Machine-learning estimates, not calculations

crystal	functional	remark	work of separation [J/m²]
scandium(0001) on a 4H-structured silicon carbide (11−20) substrate	surrogate r2SCAN+rVV10	this method failed its lab check	4.2
hexagonal niobium nitride (10-10)/tetragonal Ag2BaGeS4(110) interface	surrogate r2SCAN+rVV10	this method failed a lab check: work of separation	0.7
nickel(111) on a ditantalum silicide (112) substrate	surrogate r2SCAN+rVV10	this method has passed no lab check, and failed one on pairs that react	4.7
Fm-3m TiC(100) on C2/m Nb2Se(001)	surrogate r2SCAN+rVV10	-	1.3